According to ML-DFT-r2SCAN, As₂Ba₂Ni (C2/m) has a DOS at EF of 0.566 per eV per atom.
At the ML-DFT-r2SCAN level, CeFeGe (P4/nmm) shows a DOS at EF of 0.89 per eV per atom.
According to ML-DFT-r2SCAN, In₆PdZn₅ (Immm) has a DOS at EF of 0.332 per eV per atom.
At the ML-DFT-r2SCAN level, VRh6Zn5 (P63/mcm) shows a DOS at EF of 0.489 per eV per atom.
According to ML-DFT-r2SCAN, CaLa₂Rh (R3̄m) has a DOS at EF of 0.91 per eV per atom.
At the ML-DFT-r2SCAN level, Al₂Ba₅Ga₅ (C2/m) shows a DOS at EF of 0.559 per eV per atom.
According to ML-DFT-r2SCAN, CSeY₄ (P2/m) has a DOS at EF of 0.518 per eV per atom.
At the ML-DFT-r2SCAN level, CaLa4TaN5 (I4/m) shows a DOS at EF of 0.346 per eV per atom.
According to ML-DFT-r2SCAN, BFe₄V (P6/mmm) has a DOS at EF of 0.601 per eV per atom.
At the ML-DFT-r2SCAN level, Ba₂Ga₂GeTi (Pmm2) shows a DOS at EF of 0.440 per eV per atom.
According to ML-DFT-r2SCAN, Ge₃PtY (I4mm) has a DOS at EF of 0.232 per eV per atom.
At the ML-DFT-r2SCAN level, CuMoV₄ (Pmmm) shows a DOS at EF of 0.95 per eV per atom.